A fitted model's guesses:

Compound  Symmetry  Case  Theory  Remark  Result
β-Al0.5In0.5GaO3/β-In0.25Ga1.75O3 on β-AlGaO3(−201)  -  -  an ML model of a dielectric-dependent hybrid + SOC  this method failed a lab check  conduction band offset E_c(β-In0.25Ga1.75O3) − E_c(β-Al0.5In0.5GaO3) -0.10 eV
ordered In0.25Ga0.75N  Cm  V_{N} center  ML-DFT-HSE06  further charges may be stable  (+/0) CTL above the VBM 2.16 eV
Ta3Ca–a-HfO2 interface  -  -  ML-DFT-r2SCAN  a learned potential made the glass  W_sep (unrelaxed) 2.67 J/m2
KRb3B2O6  Pnma  -  ML-DFT-HSE06  -  estimated bandgap 4.31 eV